| Formula | Symmetry | Case | Functional | Remark | Result |
|---|---|---|---|---|---|
| Pd$_5$MoNi$_6$ | #71 | - | ML-r²SCAN | - | plasma frequency 3.3 eV |
| cubic HfW$_2$O$_8$ | - | substitutional germanium on the hafnium site (Ge$_{Hf}$) | ML-HSE06 | further charges may be stable | transition level above valence band (0/-1) 4.4 eV |